Estimates, from a fitted model

Columns: ML-estimated E_g [electron-volts]; ML-estimated average volume per atom [Å³ per atom]
In2CrTeO7 | 2.55 11.5
RbBr0.15I0.85 | 5.75 48
LiZrV3O10 | 2.84 13.2
Y1.99La0.01O3 | 5.70 15.0
Ag1.7Li0.3Al2Te3Se [C2] | 2.23 28
NaCdSbTeS2 | 1.78 27
Nb6As4Pd3S24 | 1.23 21
FeGaS2O | 1.64 17.3